Estimated by a model fitted to DFT

4H-SiC (P63mc), Ag on Si's site next to vanadium (V, which isn't a vacancy) on Si's site by surrogate HSE06 (remark: shallow levels aren't counted) => charge-state transition level (+/0) referenced to the VBM 0.41 eV
monoclinic HfO₂ (P2₁/c, #14), lithium-for-hafnium substitution complexed with a scandium-for-hafnium substitution by estimated HSE06 => E_bind for (Li(Hf)–Sc(Hf))⁰ formed from Li(Hf)⁺ + Sc(Hf)⁻ (> 0 is attractive) 0.74 eV